Estimated by a model fitted to DFT

Formula & Symmetry & Case & Functional & Result \\
\hline
HfZrO4 & Pc & I on O's site next to Li on Zr's site, an ordered alloy & ML-HSE06 & binding energy (positive if they attract) (I_O(0) + Li_Zr(-3) → I_O–Li_Zr(-3)) 1.49 eV \\
HfO2 & Pca21 & Lu on Hf's site next to Mg on Hf's site & estimated HSE06 & binding energy (positive if they attract) (Lu_Hf(-1) + Mg_Hf(+1) → Lu_Hf–Mg_Hf(0)) 0.85 eV \\